# Properties predicted by machine learning for materials that may not exist (not first-principles results)

Task: estimate the ML-r²SCAN+rVV10 with HSE06 band edges result for an Ir interstitial in ZrMo$_{2}$O$_{8}$ (zirconium molybdate) (space group C2/m) (in the growth regime where the defect forms most readily) (remark: further charges may be stable).
Answer: formation energy with Fermi level in mid gap 1.18 eV

Q: What does ML-r2SCAN give for a ZrB$_{12}$/Ge(111) Schottky contact?
A: The interface energy is 1.45 J/m².

Q: What does ML-r2SCAN give for Sr$_{2}$IrIn$_{6}$ (space group P$\bar{3}$m1)?
A: The plasma frequency is 3.91 eV.

Task: estimate the ML-r2SCAN result for Y$_{3}$Sc$_{4}$Al$_{6}$N$_{13}$ (space group P6$_{3}$mc) (at 300 kelvin).
Answer: isotopically pure lattice thermal conductivity 14.1 W/(m K)

Q: What does ML-r²SCAN+rVV10 give for a-P$_{17}$Sb$_{8}$Se$_{75}$ (remark: a learned potential made the glass)?
A: The Young's modulus is 15.1 GPa.

Q: What does ML-r²SCAN+rVV10 with HSE06 band edges give for a Re(0001) coating on MgCO$_{3}$(10$\bar{1}$4) (calcite structure)?
A: The electron barrier is 2.61 eV.

Task: estimate the ML-r2SCAN result for the (331) surface of AcHfIr$_{10}$Os$_{3}$ (space group Fm$\bar{3}$m).
Answer: work function 4.33 eV

Q: What does ML-r2SCAN give for the (100) surface of BaLaInO$_{4}$ (barium lanthanum indate) (space group Pca2$_{1}$)?
A: The ionization potential is 4.21 eV.

Task: estimate the ML-r²SCAN+rVV10 with HSE06 band edges result for a Be-site vacancy in BeAlRhSe$_{4}$ (space group Imma) (in the growth regime where the defect forms most readily) (remark: further charges may be stable).
Answer: formation energy with Fermi level in mid gap 0.90 eV

Task: estimate the ML-BEEF-vdW, on RPBE's structures result for the (110) surface of Ru$_{11}$Si$_{5}$ (space group Pm$\bar{3}$m).
Answer: adsorption energy of O by BEEF-vdW -0.26 eV

Q: What does ML-r²SCAN+rVV10 give for an Ir(111) coating on B-terminated HfB$_{2}$(0001) (aluminium diboride structure) (remark: this method failed a lab check)?
A: The work of separation is 4.85 J/m².

Task: estimate the ML-r²SCAN+rVV10 result for BaBr$_{2}$F$_{8}$ (barium tetrafluorobromate) (space group P$\bar{1}$).
Answer: electron effective mass 3.9 m_e